Surrogate-model predictions

Formula & Space group & Case & Method & Remark & Result \\
\hline
o-HfO2 & Pca21 & nearest-neighbour pair of substitutional Ba on the Hf site and Mg at a site normally held by Hf & ML-estimated HSE06 & shallow levels aren't counted & 0/-2 level relative to the VBM 1.44 eV \\
monoclinic ZrO2 & - & Nb occupying one Zr site and I at a site normally held by O on neighbouring sites & ML-estimated HSE06 & - & binding energy with the Fermi level at the conduction band's bottom 0.64 eV \\